Learned estimates of DFT results (not simulated directly):

When Y6AgGa2 (Immm) is calculated with ML-DFT (r2SCAN), the reflectance (650 nm) is 55 %.
When Sc2FeRh4AlB2 (P4/mmm) is calculated with ML-DFT (r2SCAN), the size of the spin polarisation at Fermi level is 1 %.
We ran ML-hybrid DFT (HSE06) on AuS (Imma) and found that its estimated band gap with spin-orbit coupling is 1.1 eV.
When C6H3ClF5N (P-1) is calculated with ML-hybrid DFT (HSE06), the estimated least direct gap is 5.0 eV.
When Ta16Te5Se35 (Pbcm) is calculated with ML-DFT (r2SCAN), the mean phonon frequency is 153 cm-1.
We ran ML-DFT (r2SCAN) on MnLi(CO3)2 (P-1) and found that its elastic constant (C11) is 189 GPa.
When Cu2InSbAs4 (I-4) is calculated with ML-r2SCAN+rVV10, the elastic constant (C12) is 63 GPa.
When SrAsSi (P6_3/mmc) is calculated with ML-DFT (r2SCAN), the density is 4.1 g/cm³.
When MgCd2BeSe4 (I-4) is calculated with ML-r2SCAN+rVV10 and r2SCAN, the largest longitudinal e is 0.2 C/m².
When MgInGaTe4 (I-4) is calculated with ML-r2SCAN+rVV10, the vibrational free energy (50 K) is 22 meV/atom.
We ran ML-r2SCAN+U on Cr3Ga3SbTe2O18 (P1) and found that its magnetisation is 0.08 T.
We ran ML-r2SCAN+rVV10 on PtCoTe4 (C2/m) and found that its plasmonic quality −ε1/ε2 at 633 nm is 0.0.
We ran ML-DFT (r2SCAN) on Zr4Co7Ge6 (Im-3m) and found that its vibrational free energy (200 K) is 19 meV/atom.
When substitutional vanadium on the Pr site in aragonite-type PrBO3 (growth conditions giving the lowest defect formation energy) is calculated with ML-r2SCAN with HSE06 band edges (remark: further charges may be stable), the formation energy with Fermi level at valence band top (charge -1) is 5.7 eV.
When RbNaI2 (R-3m) is calculated with ML-r2SCAN+rVV10 shifted to the HSE06 gap, the birefringence at long wavelengths is 0.005.
When IrPd12Cu7Au12 (Pm-3m) is calculated with ML-DFT (r2SCAN), the elastic constant (C12) is 161 GPa.
When Cr15NiIr21Au7 (P3m1) is calculated with ML-DFT (r2SCAN), the lowest plasma frequency is 1.5 eV.
When Ca4Al3Ga3Au8 (P6_3/mcm) is calculated with ML-DFT (r2SCAN), the interband ε2 (0.5 eV) is 101.
We ran ML-r2SCAN+U on ZnCd2F6 (P-31m) and found that its Young's modulus is 73 GPa.
When AgSbS2 (Fd-3m) is calculated with ML-DFT (r2SCAN), the ionic permittivity is 77.
When Co3Pd2RhGa3 (P-62m) is calculated with ML-DFT (r2SCAN), the interband ε2 (0.75 eV) is 44.
We ran ML-r2SCAN+U on FeSbF6 (P-1) and found that its transverse sound speed is 1.9 km/s.
When TiCuCP (P-3m1) is calculated with ML-DFT (r2SCAN), the elastic constant (C44) is 75 GPa.
We ran ML-DFT (r2SCAN) on Sc3Pt2Zn (P4/mmm) and found that its lowest plasmon is 13 eV.